| formula | space group | case | functional | electron affinity χ [eV] |
|---|---|---|---|---|
| Mn3Ca8Na3Sb3H19 | P63/mcm | (0001) slab, from the bulk band edges | ML-r2SCAN+rVV10 | 1.7 |